Approximate values from a learned model (not simulated directly).

Calculations on cubic Pb2Pt3Cu3Al3Ti3 (F-43m, No. 216) with ML-DFT-r2SCAN yield a Drude plasma frequency of 1.60 eV.

With ML-DFT-r2SCAN, we obtain for Hf4WCo5 (P-6m2) a Drude plasma frequency of 2.40 eV.

With ML-DFT-r2SCAN, we obtain for monoclinic Cr3Zn14Mn3 (C2/m, No. 12) a Drude plasma frequency of 2.78 eV.

Calculations on OCu2Ga5 (Immm) with ML-DFT-r2SCAN yield a Drude plasma frequency of 5.76 eV.